monolayer WSSe (Se side down) on Hf(10-10)
functional: ML-r2SCAN+rVV10
unrelaxed separation energy per unit area: 1.50 J m⁻²

AuPS₄ (space group P1̄, no. 2), substitutional Ho impurity at the Au site
functional: ML-DD-RSH-CAM
remark: further charges may be stable; 4f levels left out
(0/-1) CTL above the VBM: 1.94 eV